Crystal; Space group; System; Method; E_surf [J m-2]
K1 Mg1 Sb1; Pbca; (001) slab; ML-DFT-r2SCAN; 0.24